Estimates, from a fitted model

Each compound, then its ML-estimated highest optical mode frequency [cm⁻¹]
SrNaFe₂F₉ | 625
Fe₂MoO₆ | 849
In₀.₃₈₉₂Al₀.₅₈₃₈Te | 346
CrPrTeSe₆ (P3̄1c, No. 163) | 257
K₂.₉₉Cs₀.₀₁YbP₂O₈ (P2₁/m, No. 11) | 1106
Hf₃Si | 345
GdAsSe₄ | 291
Cs₄Mn₂BeH₁₄ | 1851
Na2NiC2 (P-3m1) | 1751
BaZrP2O8 | 1194
CeSc₈AgSn₇ | 259
ZnCrS₃ | 405
TiFeCoBiO₆ | 726
Zn₀.₉₈₂Cr₁.₁₆₃₅B₀.₈₄₂₅Al₀.₀₀₄O₄ | 1079
CdSe₀.₆Te₀.₄ | 184
Ca₃In₂Ti₃O₁₂ | 769
KRb₃Cu₂AsCl₁₃ | 383
CsFeO₂ (R3̄m, No. 166) | 709
K₂Ni(WO₄)₂ | 965
SrMg2ReO6 | 789
CaIr0.2Rh0.8O3 | 671
Sm₂EuMn₂ | 186
N0.05P0.95 | 793
GaN₀.₉₄P₀.₀₆ (F4̄3m, No. 216) | 675
Nd0.58Gd0.42AlO3 | 772
Rb₂RhC₂ | 1910
CrSiO₃ | 1006
Zn₄Bi₆O₁₃ | 644
Cr0.75Mn0.25Ge | 300
Co₃TeO₃Cl | 689
SrEu2O4 | 531
Rb₃ZrV₃Bi₂Te₁₄ | 286